Neither calculated nor measured, every value below is a machine-learned model's estimate of what the named method would find. Some random noise has been added.

The estimated r2SCAN+rVV10 value of the impurity-modified work of separation for the La(111)-on-B-ended CuAl2-type Ta2B(001) interface carrying 3.0 atoms/nm² of N (remark: this method has passed no lab check, and failed one on pairs that react) is 2.81 J/m².
The table lists the estimated r2SCAN+rVV10 interfacial work of separation (both surfaces relaxed, impurity retained by the one that binds it more strongly) for Ce(001)/C40-type TaSi2(10-11) with 13.5 atoms/nm² of H between film and substrate (remark: this method has passed no lab check, and failed one on pairs that react) as 2.55 J/m².
Estimated r2SCAN puts the interfacial work of separation (both surfaces relaxed, impurity retained by the one that binds it more strongly) for Co(0001) deposited over 2/3 ML of F on monoclinic tungsten trioxide-type WO3(001) (remark: not checked against measurements) at 0.07 J/m².
With the estimated r2SCAN+rVV10 functional, the work of separation (relaxed, with the impurity staying on whichever surface gives the lower energy) for Cu(111) on zircon-type HfSiO4(101) with an amount of Cr equivalent to 0.31 ML where the two meet (remark: this method failed a lab check: a work of adhesion's change between two substrates) works out to 1.5 J/m2.
If you need the work of separation (relaxed separated slabs minus the joined interface, per unit area, with the impurity on its preferred side) for Nb(110) on rock salt-type NaCl(110) with 8.4e14 N atoms per square centimetre where the two meet (remark: this method failed a lab check: a work of adhesion's change between two substrates), estimated r2SCAN+rVV10 gives 1.0 J/m2.
Within the estimated r2SCAN+rVV10 approximation, the relaxed separation work for an overlayer of Ru(0001) on MoO3(100) (molybdite structure) with 10.4 atoms of C per square nanometre at the buried interface (remark: this method failed a lab check: a work of adhesion's change between two substrates) takes the value 1.03 J/m².
For reference, the estimated r2SCAN interfacial work of separation for Ir(001) in contact with RuB2(110) (ruthenium diboride structure) across an interface containing Cl at 12.5 atoms per nm² (remark: not checked against measurements) is 1.4 J/m2.
We consider the Cu3Au(111)/rock salt-type MgO(001) stack with 3.0e14 atoms/cm² of S between the layers (remark: not checked against measurements), for which the estimated r2SCAN work of separation (relaxed, with the impurity staying on whichever surface gives the lower energy) is 0.4 J/m².
Evaluating the relaxed separation work (lower of the values for leaving the impurity on the film or on the substrate) for Cr(110) on Y2SiO5(001) (X2 oxyorthosilicate structure) with an amount of Mg equivalent to 2/3 ML between them (remark: this method failed a lab check: a work of adhesion's change between two substrates) with estimated r2SCAN+rVV10 gives about 1.1 J/m².
Result for Cu(001) in contact with TiSi-ended Mn5Si3-type Ti5Si3(10-11) across an interface containing F at a coverage of 2/3 ML (remark: not checked against measurements), estimated r2SCAN level, interfacial work of separation: about 0.4 J/m².
The relaxed interfacial work of separation for a layer of Ag(111) on a substrate of Ni2Si(210) (Co2Si structure) with an amount of F equivalent to 0.83 ML sandwiched between them (remark: not checked against measurements), according to estimated r2SCAN, is about 0.4 J/m2.
In estimated r2SCAN, the interfacial work of separation (both surfaces relaxed, impurity retained by the one that binds it more strongly) associated with MnP-type NiSi(111) covered first with an amount of H equivalent to 0.56 ML and then with Pb(001) (remark: not checked against measurements) is 0.84 J/m².
System: the Cu(111)/TiSi-ended Ti5Si3(0001) (Mn5Si3 structure) stack with Cl at a dose of 6.3e14 cm^-2 between the layers (remark: this method has passed no lab check, and failed one on pairs that react); functional: estimated r2SCAN+rVV10; interfacial work of separation: 0.8 J/m².
The value we adopt for the estimated r2SCAN+rVV10 relaxed work of separation (cost per unit area of detaching the film, with the impurity on the more favourable face) of MgAl2O4(001) (spinel structure) covered first with 7.7e14 S atoms per square centimetre and then with V(110) (remark: this method failed a lab check: a work of adhesion's change between two substrates) is 0.45 J/m2.
Result for the Ta(110)/tetragonal zirconia-type HfO2(001) interface with H impurities at 7.9e14 cm⁻² (remark: not checked against measurements), estimated r2SCAN level, work of separation (relaxed, with the impurity staying on whichever surface gives the lower energy): 0.9 J/m2.
Property: relaxed interfacial work of separation; system: the interface between Ni(111) and Y2O3(110) (bixbyite structure) containing 6.3 C atoms per square nanometre (remark: this method failed a lab check: a work of adhesion's change between two substrates); estimated r2SCAN+rVV10 value: 1.5 J/m².
Based on estimated r2SCAN+rVV10, the relaxed film-substrate work of separation for La(001) on Hf-ended SrHfO3(101) (orthorhombic perovskite structure) with 9.8e14 S atoms per square centimetre trapped beneath the film (remark: this method failed a lab check: a work of adhesion's change between two substrates) is estimated at 1.8 J/m².
